Estimated by a model fitted to DFT

monoclinic HfO2, complex formed by Ca incorporated on the Hf sublattice and vanadium in an interstitial position by ML-predicted HSE06 -> binding energy (positive = bound) for Fermi level in the middle of the gap 1.62 eV
Si-I, complex formed by H in an interstitial position and Mn in an interstitial position by estimated HSE06 (remark: shallow levels aren't counted) -> (1+/0) CTL above the VBM 0.67 eV